orthorhombic C10At7F2BaO2 (P222, no. 16) / ML-r2SCAN+rVV10 shifted to the HSE06 gap / real refractive index (589 nm): 2.41